Rough figures, taken from calculations and perturbed at random.

In the case of the complex formed by Sn substituting for Si and Al substituting for Si (Sn_Si–Al_Si) in alpha-quartz SiO2 (P3_221, no. 154), the transition level above valence band (+1/0) from approximate PBE0 is about 0.46 eV.
The conduction offset (film less substrate) obtained with approximate r2SCAN+rVV10 with HSE06 band edges for La2Zr2O7(110) [Fd-3m] deposited on GaN(110) [F-43m] is about 0.95 eV.
The segregation energy (from the interior of Si) that approximate DFT (r2SCAN) assigns to Sb substituting for Ge or Si at the Si/Si0.75Ge0.25(001) interface (at a coverage of 0.83 × 10¹⁴ atoms cm⁻²) (remark: the alloy is an ordered stand-in) is about 0.11 eV.
Note on the complex formed by H at an interstitial site and N substituting for O (H_i–N_O) in ferroelectric orthorhombic HfO2: binding energy (positive if they attract) (between neutral defects) with approximate hybrid DFT (HSE06) is 4.53 eV.
For vacancy-assisted diffusion of substitutional Ag on Al sites in Al, the activation energy of diffusion expected from approximate DFT (r2SCAN) is about 1.5 eV.
The unrelaxed work of separation that approximate DFT (r2SCAN) assigns to crystalline Ta3ZrN4 on amorphous Al2O3 with 4.5 O/nm² between them (remark: a learned potential made the glass) is about 4.6 J/m².
The energy relative to the main interface site (in place of As, in the interior of In0.5Ga0.5As) obtained with approximate hybrid DFT (HSE06) for the In0.5Al0.5As/In0.5Ga0.5As(001) heterojunction with an interfacial N_As defect (at a coverage of 1.44 × 10¹⁴ atoms cm⁻²) is about 0.66 eV.
Approximate hybrid DFT (HSE06) puts the transition level below conduction band (+1/0) for the complex formed by substitutional Mg and substitutional Be (Mg_C–Be_C) in cubic C (Fd-3m, no. 227) at about 5.30 eV.
In this work, the transition level below conduction band (-1/-2) for the complex formed by a N vacancy defect and Sc substituting for Al (Vac_N–Sc_Al) in AlN at the approximate hybrid DFT (HSE06) level is -0.07 eV.
Property: binding energy (positive if they attract) (Fermi level at the valence band's top); system: the complex formed by P substituting for Ge and As substituting for Si (P_Ge–As_Si) in zinc-blende Si0.5Ge0.5 (F-43m, no. 216, atomically ordered alloy) (remark: As_Si–P_Ge(+2) can rearrange into a lower defect; As_Si–P_Ge can rearrange into a lower defect); approximate hybrid DFT (HSE06) value: about -0.83 eV.
Using approximate r2SCAN+rVV10 with HSE06 band edges, we find that the hole barrier for CdSe(11-20) [P6_3mc] covered by Th(110) [Fm-3m] (remark: this method failed a lab check: a barrier's change between two metals on one substrate) is 1.80 eV.
[approximate DFT (r2SCAN)] The activation energy of diffusion for vacancy-assisted diffusion of substitutional Cu on Co sites in hcp Co is 3.07 eV.
For a system consisting of the complex formed by Zr substituting for La and Y substituting for La (Zr_La–Y_La) in A-La2O3, the approximate DFT (r2SCAN) binding energy (positive if they attract) (Y_La(0) + Zr_La(-1) → Y_La–Zr_La(-1)) is about 0.63 eV.
Result for Hf on Si's site next to Sn on Si's site in alpha-quartz SiO2 (P3221) (remark: the host may rearrange around Hf_Si–Sn_Si(-1)), approximate hybrid DFT (HSE06) level, binding energy (positive if they attract) (Hf_Si(0) + Sn_Si(-1) → Hf_Si–Sn_Si(-1)): about 0.10 eV.
If you need the segregation energy (from the interior of Si0.25Ge0.75) for In substituting for Ge or Si at the interface of Ge grown on Si0.25Ge0.75(001) (at a coverage of 1.59 × 10¹⁴ atoms cm⁻²) (remark: the alloy is an ordered stand-in), approximate hybrid DFT (HSE06) gives -0.10 eV.
[approximate HSE06+SOC] The electron barrier from the first layer into the second for the AlP/AlAsP (P content 75%) heterojunction, strained to GaAs (001) is about -0.28 eV.
When Hf interstitial migration in AlAs (q = +1, unpaired electrons: 3) (remark: If the spin changes on the way, to 1 unpaired electrons, the barrier in r2SCAN could be as low as 1.39 eV) is treated with approximate DFT (r2SCAN), the migration barrier (in all three dimensions) is 2.3 eV.
In the case of C in place of Ge or Si at the interface of Ge on Si(110) (0.8×10¹⁴ per cm²), the segregation energy (from the interior of Si) from approximate DFT (r2SCAN) is about -0.06 eV.
